# Estimates from a network trained on simulations for materials that may not exist

ML-DFT (r2SCAN) run on Ta82Ni13Si5 glass (remark: a learned potential made the glass) finished: mass density = 15.3 g/cm^3